Predictions of a model fitted to DFT for materials that may not exist (not calculations)

Formula & Space group & System & Theory & Remark & Result \\
\hline
tetragonal magnesium silicon arsenide (110)/cubic strontium sulfide (100) heterojunction & - & - & ML-r2SCAN+rVV10 with HSE06 band edges & - & VBO (MgSiAs2 relative to SrS) 1.24 eV \\
tetragonal Ag3SbSe4 & I-42m & Ag_Sb–Sb_Ag double antisite, charge: 0 & ML-r2SCAN meta-GGA & - & E_f (close antisite pair) 1.88 eV \\
monoclinic Ba3Al2S6 & C2/c & - & ML-r2SCAN meta-GGA & without LO-TO splitting & highest Γ-point phonon frequency 497 1/cm \\
InTeI homobilayer & - & - & ML-r2SCAN+rVV10 & this method failed a lab check & W_sep 0.197 J/m^2 \\
tetragonal Sr3CaSc8O16 & I4/mcm & - & ML-r2SCAN meta-GGA & - & rigidity modulus 76 GPa \\
I41/a SrWO4(101) on P63/mmc CuAlO2(11-20) & - & - & ML-r2SCAN+rVV10 with HSE06 band edges & - & VBO (SrWO4 relative to CuAlO2) -2.74 eV \\
β-Al1.5In0.5O3/β-AlGaO3 on β-Al0.5In0.25Ga1.25O3(−201) & - & - & an ML model of a dielectric-dependent hybrid with spin–orbit coupling & this method failed a lab check & VBO (β-Al1.5In0.5O3 relative to β-AlGaO3) 0.08 eV \\
monoclinic LiZnGe3N5 & P2_1 & - & ML-r2SCAN meta-GGA & - & effective mass of electrons 0.259 m_e \\
antimony trioxide (100) covered by palladium(111) & - & - & ML-r2SCAN+rVV10 with HSE06 band edges & - & electron Schottky barrier 1.61 eV \\
Ca-terminated calcium titanate (010) covered by osmium(0001) & - & - & ML-r2SCAN+rVV10 with HSE06 band edges & - & electron Schottky barrier 1.15 eV \\
nickel disilicide (110)/molybdenum ditelluride monolayer & - & - & ML-r2SCAN+rVV10 with HSE06 band edges & this method failed a lab check & electron Schottky barrier 0.81 eV \\
Ba2Ca3Re2N6 & P-1 & (010) surface & ML-r2SCAN meta-GGA & - & surface energy 0.71 J/m^2 \\